compound & symmetry & theory & formation energy [eV/atom] \\
\hline
Ba8Ir2In & C2/m & ML-r²SCAN & -0.20 \\